Surrogate-model predictions

According to estimated r2SCAN+rVV10, Ir (001) deposited on orthorhombic perovskite-structured SrSnO3 (001) (remark: this method failed a lab check: a work of adhesion's change between two substrates) has an interfacial cleavage energy of 2.55 J m⁻².
According to estimated r2SCAN+rVV10, P63/mmc SrIn2P2(0001) on Fm-3m K2Se(111) has a work of separation (WoS) of 0.43 J m⁻².
At the estimated r2SCAN+rVV10 level, NiMnSb (110) (F-43m) on top of ZrC (100) (Fm-3m) shows a work of separation (WoS) of 2.16 J m⁻².
At the estimated r2SCAN+rVV10 level, YAg (111) (Pm-3m) on top of SrCaGe (100) (Pnma) (remark: this method failed a lab check: work of separation) shows a work of separation (WoS) of 1.39 J m⁻².
According to estimated r2SCAN+rVV10, Zr2InN (0001) (P63/mmc) on top of SiO2 (100) (P41212) (remark: this method failed a lab check: work of separation) has a work of separation (WoS) of 3.04 J m⁻².
According to estimated r2SCAN+rVV10, ZrPtGe (101) (Pnma) on top of CsCuO (110) (Cmcm) (remark: this method failed a lab check: work of separation) has a work of separation (WoS) of 0.64 J m⁻².
At the estimated r2SCAN+rVV10 level, NbRu (110) (P4/mmm) on top of YPt2 (111) (Fd-3m) shows a work of separation (WoS) of 4.18 J m⁻².
According to estimated r2SCAN+rVV10, SrMg2N2 (0001) (P-3m1) on top of Rb2PtCl6 (111) (Fm-3m) has a work of separation (WoS) of 0.67 J m⁻².
At the estimated r2SCAN+rVV10 level, Al3Sc (111) deposited on fluorite-structured CoSi2 (110) (remark: this method has passed no lab check, and failed one on pairs that react) shows an interfacial cleavage energy of 2.78 J m⁻².
According to estimated r2SCAN+rVV10, Zr5Te4 (110) (I4/m) on top of As2Te3 (001) (C2/m) (remark: this method failed a lab check: work of separation) has a work of separation (WoS) of 0.72 J m⁻².
At the estimated r2SCAN+rVV10 level, Y2Ge2O7 (001) (P43212) on top of Sr4P2O (001) (I4/mmm) shows a work of separation (WoS) of 1.27 J m⁻².
According to estimated r2SCAN+rVV10, P-31c Ti6O(0001) on Pm-3m TmAu(111) has a work of separation (WoS) of 3.3 J m⁻².
According to estimated r2SCAN+rVV10, HoRh (110) (Pm-3m) on top of MgSe2 (110) (Pa-3) (remark: this method failed a lab check: work of separation) has a work of separation (WoS) of 2.46 J m⁻².
According to estimated r2SCAN+rVV10, RbHoO2 (10-11) (R-3m) on top of BeTe (110) (F-43m) has a work of separation (WoS) of 0.67 J m⁻².